Predictions of a model fitted to DFT for possibly hypothetical materials.

We ran ML-r²SCAN on crystalline HfZrN2 on amorphous ZrO2 (remark: a learned potential made the glass; this method failed a lab check) and found that its effective work function is 3.63 eV.
When a Zn₃Zr/a-HfSiO₄ stack, with 7 interfacial O atoms per nm² is calculated with ML-r²SCAN (remark: a learned potential made the glass; this method failed a lab check), the effective work function is 4.49 eV.
We ran ML-r²SCAN on a crystalline Ni₃Mo/a-Al₂O₃ stack, with 2 interfacial O atoms per nm² (remark: a learned potential made the glass; this method failed a lab check) and found that its effective work function is 4.79 eV.
When a crystalline MoPbN₂/a-HfO₂ stack is calculated with ML-r²SCAN (remark: a learned potential made the glass; this method failed a lab check), the effective work function is 4.15 eV.
When a BaSn/a-SiO₂ stack is calculated with ML-r²SCAN (remark: a learned potential made the glass; this method failed a lab check), the effective work function is 2.84 eV.
When a Mo₃Co/a-ZrO₂ stack, with 2 interfacial O atoms per nm² is calculated with ML-r²SCAN (remark: a learned potential made the glass; this method failed a lab check), the effective work function is 4.15 eV.
We ran ML-r²SCAN on a crystalline VW/a-HfSiO₄ stack (remark: a learned potential made the glass; this method failed a lab check) and found that its effective work function is 4.28 eV.
When an Ag₃Hf/a-HfO₂ stack is calculated with ML-r²SCAN (remark: a learned potential made the glass; this method failed a lab check), the effective work function is 3.71 eV.
When a crystalline Ir₃WC₄/a-Al₂O₃ stack, with 2 interfacial O atoms per nm² is calculated with ML-r²SCAN (remark: a learned potential made the glass; this method failed a lab check), the effective work function is 5.14 eV.
When a largely disordered Si₃Ir/a-HfSiO₄ stack, with 7 interfacial O atoms per nm² is calculated with ML-r²SCAN (remark: a learned potential made the glass; this method failed a lab check), the effective work function is 4.25 eV.
When Be3Si on amorphous ZrO2 is calculated with ML-r²SCAN (remark: a learned potential made the glass; this method failed a lab check), the effective work function is 3.63 eV.
When a Pt₃Tc/a-HfO₂ stack is calculated with ML-r²SCAN (remark: a learned potential made the glass; this method failed a lab check), the effective work function is 4.83 eV.
When a crystalline Mo₃TiN₄/a-Al₂O₃ stack, with 4.5 interfacial O atoms per nm² is calculated with ML-r²SCAN (remark: a learned potential made the glass; this method failed a lab check), the effective work function is 5.42 eV.
We ran ML-r²SCAN on a Ni₃Y/a-HfO₂ stack (remark: a learned potential made the glass; this method failed a lab check) and found that its effective work function is 3.66 eV.
We ran ML-r²SCAN on a crystalline Ti₃NbC₄/a-HfO₂ stack, with 7 interfacial O atoms per nm² (remark: a learned potential made the glass; this method failed a lab check) and found that its effective work function is 3.81 eV.
We ran ML-r²SCAN on La3Sn on amorphous Al2O3 (remark: a learned potential made the glass; this method failed a lab check) and found that its effective work function is 3.37 eV.
We ran ML-r²SCAN on a largely disordered IrLu/a-HfO₂ stack (remark: a learned potential made the glass; this method failed a lab check) and found that its effective work function is 3.60 eV.
We ran ML-r²SCAN on a Cr₃Sn/a-HfO₂ stack (remark: a learned potential made the glass; this method failed a lab check) and found that its effective work function is 4.12 eV.
We ran ML-r²SCAN on an OsTa/a-ZrO₂ stack (remark: a learned potential made the glass; this method failed a lab check) and found that its effective work function is 4.05 eV.
We ran ML-r²SCAN on a Zn₃Ta/a-Al₂O₃ stack (remark: a learned potential made the glass; this method failed a lab check) and found that its effective work function is 3.89 eV.
We ran ML-r²SCAN on a TiAl/a-HfSiO₄ stack (remark: a learned potential made the glass; this method failed a lab check) and found that its effective work function is 4.00 eV.
We ran ML-r²SCAN on a ZrSc/a-ZrO₂ stack (remark: a learned potential made the glass; this method failed a lab check) and found that its effective work function is 3.63 eV.
When largely disordered CrZr on amorphous Al2O3 with 4.5 O/nm² between them is calculated with ML-r²SCAN (remark: a learned potential made the glass; this method failed a lab check), the effective work function is 3.53 eV.
When a W₃Ni/a-HfO₂ stack is calculated with ML-r²SCAN (remark: a learned potential made the glass; this method failed a lab check), the effective work function is 3.97 eV.
We ran ML-r²SCAN on a Fe₃Zr/a-Al₂O₃ stack (remark: a learned potential made the glass; this method failed a lab check) and found that its effective work function is 3.86 eV.
We ran ML-r²SCAN on a crystalline ZrC/a-Al₂O₃ stack (remark: a learned potential made the glass; this method failed a lab check) and found that its effective work function is 4.32 eV.
When a crystalline Mo₃Mg/a-HfO₂ stack, with 4.5 interfacial O atoms per nm² is calculated with ML-r²SCAN (remark: a learned potential made the glass; this method failed a lab check), the effective work function is 3.94 eV.
When a PbSi₃/a-ZrO₂ stack is calculated with ML-r²SCAN (remark: a learned potential made the glass; this method failed a lab check), the effective work function is 4.08 eV.
When a Mo₃Sc/a-Al₂O₃ stack is calculated with ML-r²SCAN (remark: a learned potential made the glass; this method failed a lab check), the effective work function is 3.60 eV.
When a Pt₃Pb/a-SiO₂ stack is calculated with ML-r²SCAN (remark: a learned potential made the glass; this method failed a lab check), the effective work function is 4.30 eV.
We ran ML-r²SCAN on Ru3V on amorphous HfSiO4 with 4.5 O/nm² between them (remark: a learned potential made the glass; this method failed a lab check) and found that its effective work function is 4.98 eV.
We ran ML-r²SCAN on Ni3Re on amorphous SiO2 (remark: a learned potential made the glass; this method failed a lab check) and found that its effective work function is 4.32 eV.